## K4PtP2S8 [P-1, #2], point defect S_{i}, at the chemical potential limit most favorable to the defect
ML-r²SCAN+rVV10 with HSE06 band edges results
remark: further charges may be stable
defect formation energy at mid-gap: 0.75 eV